Learned estimates of DFT results for possibly hypothetical materials (not simulated directly):

a Fe (110) coating on YF3 (010) was studied in ML-r2SCAN+rVV10 with HSE06 band edges, where its Schottky barrier Φn equals 3.59 eV.